Estimates, from a fitted model

ML-estimated Young's modulus [GPa]
V$_{0.99}$Hf$_{0.01}$C$_{0.88}$ is 422
Al$_{0.94}$B$_{0.06}$As is 108
Ti$_{0.2}$V$_{0.8}$C is 473
YP$_{5}$S$_{14}$ is 24.4
La$_{2}$Cr$_{3}$I$_{15}$ is 22.9
Ti$_{3}$Hf$_{0.8}$Nb$_{1.2}$C$_{3}$Bi$_{2}$ is 203
Ba2AlVGe7 is 88
Ti$_{0.5}$W$_{0.5}$C is 519
CeSi$_{5}$Rh is 170
P6$_{4}$22 Zr$_{0.8}$Hf$_{0.2}$Si$_{2}$ is 249
Na$_{0.95}$Li$_{0.05}$LuO$_{2}$ is 154
P4/mmm Dy5Mg5Fe4Si6N12 is 230
C2/m Er$_{0.667}$Yb$_{0.667}$Gd$_{0.0267}$Lu$_{0.6403}$Si$_{2}$O$_{7}$ is 190
Nb$_{6.37}$Co$_{6.63}$ is 236
P6$_{3}$/mmc Ag$_{0.6}$Ge$_{0.4}$ is 73
Er$_{0.6403}$Sc$_{0.0267}$Yb$_{0.667}$Lu$_{0.667}$Ti$_{2}$O$_{7}$ is 258
I$\bar{4}$3d Sb$_{4}$Pd$_{15}$ is 98
ZnCdSn$_{2}$As$_{4}$ is 73
Ta$_{0.46}$V$_{0.54}$C is 495
CoCuAg is 119
NiRh2S0.6Se3.4 is 96
Co$_{0.63}$Ni$_{0.37}$Y$_{2}$O$_{4}$ is 177
Mn$_{0.29}$Ni$_{0.71}$ is 201
Ta2C0.23Si0.69 is 322